Estimates, from a fitted model

For each compound: ML-estimated Debye temperature [kelvins]; ML-estimated volume modulus [GPa]; ML-estimated melting point T_m [K]; ML-estimated formation energy [eV per atom]
Mn2W | 400, 230, 2015, 0.00
Ti0.08Nb0.92 (Im-3m, cubic) | 270, 170, 2413, -0.03
Mn2Sr | 240, 45, 1189, 0.09
AgLu | 210, 80, 1538, -0.28
Ir6Si5 | 330, 240, 1834, -0.63
Ag0.25Mg0.75 | 310, 47, 838, -0.11
Cd2P3Sr2 (C2/m, monoclinic) | 290, 54, 1428, -0.87
Ca5Ir0.8Ru0.2 | 210, 27, 973, -0.18
Ni2PbYb | 190, 100, 1350, -0.34
Hf2Sb2Y5 | 240, 67, 1911, -0.72
BaNiO4Pr | 350, 120, 1766, -2.66
Ni4Sb8.9Ge3.1 | 250, 90, 938, -0.21
OsPb6V10 | 260, 110, 1426, 0.01
IrSe3Sn | 210, 53, 1242, -0.46
Ge2Nb3Y | 370, 140, 2066, -0.59
titanium trihydride | 670, 110, 1028, -0.27
Ba2FeO2Sb2Zn2 | 220, 57, 1374, -1.37
CoP12Ru4 | 600, 180, 1610, -0.56
F2 | 160, 4.0, 78.0, -0.22
CaAs2Rh2 | 290, 100, 1521, -0.82
HfNbSi | 380, 160, 2611, -0.78
Ca5FO12Ta3 | 430, 120, 2041, -3.40
C4Se0.95S0.05O2 | 200, 11, 538, -0.15
Cr2NiC | 520, 220, 1650, -0.12
InRu2Sc3 | 320, 110, 1589, -0.64
Mg0.9Ni0.1B2 | 950, 150, 1894, -0.25
AlNi2W (Fm-3m, cubic) | 290, 210, 1774, -0.26
CsPrZnSe3 | 170, 25, 1427, -1.63
Ag17Pd54 | 270, 170, 1588, -0.05
As2BaOs2 | 250, 80, 1851, -0.45
Al4Cu4Y3 | 360, 90, 1327, -0.46
BaNi2Bi2 | 160, 52, 1197, -0.40